# Surrogate-model predictions for materials that may not exist (not first-principles results)

(1 0 $\bar{3}$)-oriented GeClBr surface (P2$_{1}$/c, no. 14); ML-r2SCAN+rVV10; surface energy: 0.16 J/m2